Estimates for ideal, clean interfaces

Formula & Method & Remark & W$_{sep}$ [J/m²] \\
\hline
ScNi$_2$(110) [Fd-3m] deposited on SrCN$_2$(11-20) [R-3m] & surrogate r²SCAN+rVV10 & this method failed a lab check: work of separation & 1.25 \\